According to ML-HSE06, GaTaO4 (C2/m) has an electronic permittivity of 3.72. According to ML-r²SCAN with HSE06 band edges, the Sc₅Si₃–6H-SiC (0001̄) interface (remark: this method failed a lab check) has an electron barrier of 0.94 eV. At the ML-r²SCAN+U level, V2W2O11 (Cmm2) shows an estimated band gap of 1.39 eV. At the ML-r²SCAN level, the Rh₃Se₈–AlGaAs₂ (110) interface shows an interface energy of 0.50 J/m². According to ML-r²SCAN+D3, SiAsSeS glass (atomic ratio Si:As:Se:S = 18:43:30:9) (remark: a learned potential made the glass) has a formation energy of -0.15 eV/atom. According to ML-r²SCAN, the (102) surface of MgSc2SnN4 (I-42m) has an ionization energy of 4.24 eV. At the ML-r²SCAN level, NbCaLiBr₇Cl₂ (#7) shows an electronic permittivity of 4.25. At the ML-r²SCAN+rVV10 level, amorphous As32S45Se23 (remark: a learned potential made the glass) shows a formation energy of -0.02 eV/atom. According to ML-r²SCAN, the zirconium aluminum sulfide Zr₆AlS₂ (#58) (remark: without LO-TO splitting) has a top optical phonon of 368 cm-1. According to ML-r²SCAN, the barium magnesium silicide Ba₂MgSi₃ (#166) has a plasma frequency of 2.23 eV. According to ML-r²SCAN+D4, YNaBaC₆S₂ (#164) has an estimated band gap of 0.00 eV. According to ML-HSE06 + SOC, the interface of AlAs with In₀.₆₂₅Al₀.₃₁₂₅Ga₀.₀₆₂₅As, (001) orientation, at the in-plane lattice constant of In₀.₄₃₇₅Ga₀.₅₆₂₅As (remark: this method failed a lab check) has a hole barrier from the first layer into the second of -0.32 eV. At the ML-r²SCAN+rVV10 with HSE06 band edges level, BaSiN₂ (010) with a BaAgSb (0001) overlayer shows a valence offset (film less substrate) of 1.82 eV. At the ML-r²SCAN level, La₃Sb₂Te (#71) shows a bulk modulus of 57 GPa. According to ML-r²SCAN, Al2CoBi6Se4S9 (R-3c) has a hole mass of 1.88 m_e. According to ML-r²SCAN, Zr₁₅.₈Al₁₁.₃Hf₈.₁O₆₄.₈ glass (remark: a learned potential made the glass) has a static dielectric constant of 18.1. According to an ML model of a calculation of effective masses (r²SCAN on HSE06's structure, without spin-orbit coupling), the gadolinium uranium hafnium oxide Gd₂UHfO₈ (#31) has a mean hole mass of 2.41 mₑ. At the ML-r²SCAN level, Ag₃Ir₄Ga₇ intermetallic (#12) shows a plasma frequency of 3.99 eV. At the ML-r²SCAN+rVV10 level, SnO (001) covered by LaCu₂ (101̄1) (remark: this method failed a lab check) shows a work of separation of 0.95 J/m². At the ML-r²SCAN+rVV10 level, Al–O–N glass (47.5 at.% Al, 15.2 at.% O and 37.3 at.% N) (remark: a learned potential made the glass) shows a density of 3.08 g/cm³. At the ML-r²SCAN level, GeAs₂ (germanium diarsenide) (#55) shows a shear modulus of 13.9 GPa. At the ML-r²SCAN level, the (202̄1) face of ordered WSe₀.₂₅S₁.₇₅ (#186) shows a surface energy of 1.26 J/m2. At the ML-r²SCAN+rVV10 with HSE06 band edges level, substitutional Pr on the Sr site (Pr_Sr) in Sr₄As₂O (#139) (remark: further charges may be stable; 4f levels left out) shows a transition level above valence band (+1/0) of 1.84 eV. According to ML-r²SCAN+rVV10, Al₂₁.₈Ti₈.₅Zr₆.₇O₆₃ glass (remark: a learned potential made the glass) has a formation energy of -3.33 eV/atom.